Machine-learning estimates, not calculations

estimated HSE06 run on monoclinic ZrO2, Ag_Zr-Y_Zr pair (remark: shallow levels aren't counted) finished: -3/-4 level, VBM-referenced = 2.15 eV
surrogate HSE06 run on bixbyite In2O3, W substituting for In next to an extra, interstitial Cr atom (remark: shallow levels aren't counted) finished: energy of the +5/+3 transition above the valence band top = 1.18 eV
ML-predicted HSE06 run on periclase (MgO), C on Mg's site next to interstitial Cu (remark: shallow levels aren't counted) finished: 0/-1 charge-state transition energy above the VBM = 4.82 eV
ML-estimated HSE06 run on rutile TiO2, Zn on Ti's site next to interstitial Be (remark: shallow levels aren't counted) finished: 0/-1 level relative to the VBM = 3.17 eV
estimated HSE06 run on h-BN, first-neighbour pair formed by the Si-on-B substitution and substitutional F on the N site (remark: shallow levels aren't counted) finished: transition level above valence band (0/-1) = 4.07 eV
ML-predicted HSE06 run on hexagonal La2O3, C_O substitutional defect as a nearest neighbour of substitutional S on the O site (remark: shallow levels aren't counted) finished: +6/+4 level, VBM-referenced = 2.6 eV
surrogate HSE06 run on C-type Y2O3, Ca on Y's site next to In on Y's site (remark: shallow levels aren't counted) finished: ε(0/-1) referenced to the valence band edge = 0.79 eV
ML-estimated HSE06 run on zinc-blende ZnS, P_S-Y_Zn complex (remark: shallow levels aren't counted) finished: transition level above valence band (+2/+1) = 0.11 eV